Formula, Symmetry, System, Theory, Remark, Result
Sc2Ge, Cmcm, (130) surface, ML-r2SCAN, -, vacuum work function 3.6 eV
film of P4/nmm HfSiS(001) on P42/mnm SnO2(101), -, -, ML-r²SCAN+rVV10, this method failed a lab check, work of separation 0.7 J m-2
VYO4, "Pnma, #62", -, ML-r2SCAN, -, E_f -3.3 eV atom⁻¹
a-Hf12.2Ga10.4Sn8.3In5O64.1, -, -, ML-r2SCAN, a learned potential made the glass, static dielectric constant 15
BiAu3Mg2La3, "Amm2, #38", -, ML-r2SCAN, -, plasma energy ħω_p 2.6 eV
Hf3Rh5 on an AlN(000-1) substrate, -, -, ML-r²SCAN with HSE06 band edges, this method failed a lab check, E_c − E_F at the interface 2.5 eV
Si8H16O5In, "C2/c, #15", -, ML-HSE06, -, estimated E_gap 4.3 eV
SnGd2Ag2S6, "C2/m, #12", -, ML-r2SCAN, -, effective mass of a hole (m*_h) 0.7 mₑ
a-Si19.8Sc11.4Ta3.5O65.3, -, -, an ML model of a learned potential, -, mass density 3.2 g/cc
MnPa3Cl9, "P-31m, #162", -, ML-r²SCAN+U+rVV10 and HSE06, -, optical dielectric constant 5.2
Ag5YTe4, "P-1, #2", -, ML-r²SCAN+rVV10, -, E_f -0.4 eV atom⁻¹
"I-42d ZnSnP2(100) with a Fm-3m NaCl(110) overlayer, fit 2", -, -, ML-r²SCAN+rVV10 with HSE06 band edges, -, valence band step from the substrate to the film -2.6 eV
GaNi2Tm4Ge4, "C2/m, #12", -, ML-r2SCAN, -, E_f -0.9 eV atom⁻¹
La2Ba4Ge3Te7S14, "R3m, #160", at 300 K, ML-r²SCAN+rVV10, -, k_L (no isotope scattering) 0.5 W/mK
C15H11AsOCr2, "Cc, #9", -, ML-r²SCAN+rVV10, -, effective mass of a hole (m*_h) 29 mₑ
Co2O(SeO4)2·7H2O, "P-1, #2", -, ML-HSE06, -, estimated E_gap 4.5 eV
V3TaO8, "R-3m, #166", -, ML-HSE06, -, estimated E_gap 1.5 eV
a-Si26La5.1Ti3.1O65.8, -, -, an ML model of a learned potential, -, mass density 2.9 g/cc
RbSbS2, "P-1, #2", "Sb_i, in the growth that favours it most", ML-r²SCAN+rVV10 with HSE06 band edges, further charges may be stable, defect formation energy with E_F halfway between the VBM and CBM 1.7 eV
(1 1 0) MoY5N6 surface, "C2/m, #12", -, ML-r2SCAN, -, surface energy 1.8 J m-2
a-Sn22.3Ga9.5Zn4.7O63.5, -, -, ML-r²SCAN+rVV10, a learned potential made the glass, formation energy per atom -1.8 eV atom⁻¹
FeNi on a ZnSe(110) substrate, -, -, ML-r²SCAN with HSE06 band edges, this method failed a lab check, E_c − E_F at the interface 0.8 eV
F-43m SiC(110) with a P21/c Sr2B2O5(100) overlayer, -, -, ML-r²SCAN+rVV10 with HSE06 band edges, -, valence band step from the substrate to the film -2.5 eV
La9Sn3N2, P-3m1, -, ML-r2SCAN, -, estimated E_gap 0.0 eV